Compound, Space group, System, Functional, Remark, Result
KNp4S5(11-21), P3_112, -, ML-r2SCAN, -, workfunction 2.55 eV
Sr2SiVO6, Pnma, -, ML-r2SCAN+U, -, hole mass 10.9 m0
amorphous La55Si37Zr8 oxynitride with 5% N, -, -, ML-r2SCAN+rVV10, a learned potential made the glass, ΔE_f -3.41 eV atom⁻¹
potassium/gallium nitride (000-1) interface, -, -, ML-r2SCAN with HSE06 band edges, this method failed a lab check, n-type SBH 2.65 eV
Ti3Mo/a-HfO2 gate stack, -, -, ML-r2SCAN, a learned potential made the glass, work of adhesion W_ad for rigid separation 3.81 J/m^2
Nb18Al4ZnIn2Co2, P4/nmm, -, ML-r2SCAN, -, bulk modulus 156 GPa
TaRuRhGa, I-4m2, -, ML-r2SCAN, -, plasma frequency ω_p 4.82 eV
CaLaCu4, Imm2, -, ML-r2SCAN, -, rigidity modulus 19.6 GPa
C24H40N2Si2, P-1, -, ML-HSE06, -, estimated bandgap 3.58 eV
amorphous Fe69Ni16P15 (at.%), -, -, ML-r2SCAN, a learned potential made the glass; the modulus is about 15% above a fully relaxed glass's, Young's modulus 142 GPa
NaAgMoO4, Pnma, -, ML-r2SCAN, -, hole mass 3.3 m0
CGa(SO3)3, P2_12_12_1, -, ML-HSE06, -, estimated bandgap 4.98 eV
PaAuGe, Pnma, (011) surface, ML-r2SCAN, -, workfunction 3.73 eV
monolayer WSSe (S side down) on In(101), -, -, ML-r2SCAN+rVV10, -, work of adhesion W_adh for rigid separation 0.42 J/m^2
a-Al0.8Nd0.2O1.5/AlGaAs2 insulator-semiconductor interface, -, -, ML-r2SCAN with hybrid band edges, a learned potential made the glass; this method failed a lab check; 4f levels left out, conduction band lineup (Al0.8Nd0.2O1.5 measured from AlGaAs2) 1.48 eV
MnGeTeO6, P6_322, -, ML-r2SCAN+U, -, bulk modulus 146 GPa